Machine-learning estimates, not calculations

estimated r2SCAN+rVV10 predicts that cubic LaMg2(100) on hexagonal NbAu2(11-20) has a W_sep of 2.89 J m-2.

estimated r2SCAN+rVV10 gives I41/amd WB(001) on I4/mcm W5Si3(100) a W_sep of 2.99 J m-2.

estimated r2SCAN+rVV10 predicts that P63/mmc Ti3Al(20-21) on Im-3m Ta(110) has a W_sep of 4.24 J m-2.

estimated r2SCAN+rVV10 gives Cmc21 Al4CO4(110) on Fm-3m HfO2(111) a W_sep of 1.33 J m-2.